A fitted model's guesses for possibly hypothetical materials (not calculations)

BaLa3Cr3TiO12 in Pm by ML-r2SCAN+U => shear modulus 101 GPa
BaPt₂GeAs in I4mm by ML-r2SCAN meta-GGA => shear modulus 32 GPa